Rough figures, taken from calculations and perturbed at random.

The predicted ΔE_seg (bulk Ge → interface) for O as an interstitial at the interface of Ge on Si(111) (1.95×10¹⁴ per cm²), using approximate r2SCAN, is -1.37 eV.
Approximate r2SCAN | diffusion of Co-site Mg via Co vacancies in fluorite-type CoSi₂ (Fm-3m) | barrier to long-range migration in three dimensions | about 3.3 eV
The approximate r2SCAN+rVV10 with HSE06 band edges data give the conduction band offset ΔEc (positive if lower in HfNCl) for monolayer Mo₀.₂₅W₀.₇₅Se₂ stacked on monolayer HfNCl as 0.7 eV.
For Zr on La's site next to a vacancy of La in hexagonal La2O3 (P-3m1) (remark: the host may rearrange around Zr_La–v_La(0); a level of Zr_La(0) may be missing; the host may rearrange around v_La(0)), the complex binding energy for neutral defects (energy cost of separating the pair) at the approximate HSE06 level of theory is 5.29 eV.
The short answer is that the approximate HSE06 complex binding energy for neutral defects (energy cost of separating the pair) for a B-for-Si substitution neighboring a Be-for-Si substitution in 4H-SiC is 0.8 eV.
The predicted conduction band offset ΔEc (positive if lower in InSe) for monolayer HfSSe stacked on monolayer InSe, using approximate r2SCAN+rVV10 with HSE06 band edges, is -0.66 eV.
Approximate r2SCAN puts the metastable ε(2+/1+) − Ev for C on P's site next to Cd on In's site in zinc-blende InP (F-43m) (remark: C_P–Cd_In(+2) can rearrange into a lower defect; the host may rearrange around C_P–Cd_In(+2); C_P–Cd_In can rearrange into a lower defect) at about -0.24 eV.
When the interface of In0.5Al0.5As on InP(001) is treated with approximate HSE06, the valence band offset ΔEv (positive if lower in InP) is 0.42 eV.
Property: complex binding energy for neutral defects (energy cost of separating the pair); system: an oxygen divacancy in wurtzite ZnO; approximate HSE06 value: 0.30 eV.
System: Ni solute in Mo at 550 K; functional: approximate r2SCAN; grain-boundary segregation free energy ΔG_seg: about -1.55 eV.
